Machine-learning estimates for possibly hypothetical materials (not simulated directly):

* Pt2PdAl [Fmmm]: ML-r2SCAN meta-GGA phonon-limited resistivity at 300 K 17.1 μΩ cm
* Gd₇Ta₇Ni₃B₂₉ [Pbam]: ML-r2SCAN meta-GGA phonon-limited resistivity at 300 K 39.6 μΩ cm
* Nb₃Mo₂Pd [P4/mmm]: ML-r2SCAN meta-GGA phonon-limited resistivity at 300 K 34.5 μΩ cm
* SrV5 [P6/mmm]: ML-r2SCAN meta-GGA phonon-limited resistivity at 300 K 103 μΩ cm
* Ta8Ni6B3C6 [Cmce]: ML-r2SCAN meta-GGA phonon-limited resistivity at 300 K 67 μΩ cm
* TaSiBi [P4/nmm]: ML-r2SCAN meta-GGA phonon-limited resistivity at 300 K 32.1 μΩ cm
* V₅Ti₆ [Cmmm]: ML-r2SCAN meta-GGA phonon-limited resistivity at 300 K 119 μΩ cm
* FePd5Cu4 [Cmc21]: ML-r2SCAN meta-GGA phonon-limited resistivity at 300 K 6.8 μΩ cm
* ZrHf₂SnC₂ [P6₃/mmc]: ML-r2SCAN meta-GGA phonon-limited resistivity at 300 K 15.3 μΩ cm
* Ca₃Mg₂CdRh₃ [P4/mmm]: ML-r2SCAN meta-GGA phonon-limited resistivity at 300 K 13.0 μΩ cm
* Zr4InPN2 [P-6m2]: ML-r2SCAN meta-GGA phonon-limited resistivity at 300 K 41.0 μΩ cm
* BaIr₂In₉ [P6/mmm]: ML-PBEsol + SOC phonon-limited resistivity at 300 K 36.6 μΩ cm
* HfZr₃Sc₄O₈ [P-4m2]: ML-r2SCAN meta-GGA phonon-limited resistivity at 300 K 47 μΩ cm
* Mg₉In₂Bi [P4/mmm]: ML-r2SCAN meta-GGA phonon-limited resistivity at 300 K 10.6 μΩ cm
* Ta₃MnGaBC₃ [P-3m1]: ML-r2SCAN meta-GGA phonon-limited resistivity at 300 K 45.0 μΩ cm
* YHg₃ [P6₃/mmc]: ML-PBEsol + SOC phonon-limited resistivity at 300 K 28.9 μΩ cm
* Ca₆Mn₁₀Al₅Au₉ [Cmc2₁]: ML-r2SCAN meta-GGA phonon-limited resistivity at 300 K 103 μΩ cm
* ScMn [Pm-3m]: ML-PBEsol + SOC phonon-limited resistivity at 300 K 36.7 μΩ cm
* Ta₇Ti₁₆In [P-4m2]: ML-PBEsol + SOC phonon-limited resistivity at 300 K 180 μΩ cm
* MoMn4Ir [F-43m]: ML-r2SCAN meta-GGA phonon-limited resistivity at 300 K 87 μΩ cm
* Ti₂RuBi [P4/nmm]: ML-r2SCAN meta-GGA phonon-limited resistivity at 300 K 45.9 μΩ cm
* ScCuAl₅ [P4/mmm]: ML-r2SCAN meta-GGA phonon-limited resistivity at 300 K 11.5 μΩ cm
* FeRh₃Zn₁₆Al₄ [P-43m]: ML-r2SCAN meta-GGA phonon-limited resistivity at 300 K 39.6 μΩ cm
* Ti₃TaN₄ [Pm-3m]: ML-r2SCAN meta-GGA phonon-limited resistivity at 300 K 21.0 μΩ cm
* Dy₃CS₂ [Immm]: ML-r2SCAN meta-GGA phonon-limited resistivity at 300 K 23.8 μΩ cm
* SrGe₂Bi₂Pt₃ [Fm-3m]: ML-PBEsol + SOC phonon-limited resistivity at 300 K 55 μΩ cm
* Mn₂Pt₆B [Fm-3m]: ML-r2SCAN meta-GGA phonon-limited resistivity at 300 K 20.9 μΩ cm
* LaMn₆Ge₆ [P6/mmm]: ML-r2SCAN meta-GGA phonon-limited resistivity at 300 K 74 μΩ cm
* Hf₆Sn₂Bi₃N [P3m1]: ML-PBEsol + SOC phonon-limited resistivity at 300 K 55 μΩ cm
* KRbNbWO₆ [P4bm]: ML-r2SCAN meta-GGA phonon-limited resistivity at 300 K 20.3 μΩ cm
* V12CN3 [P312]: ML-r2SCAN meta-GGA phonon-limited resistivity at 300 K 114 μΩ cm
* WPt [P4/nmm]: ML-r2SCAN meta-GGA phonon-limited resistivity at 300 K 15.4 μΩ cm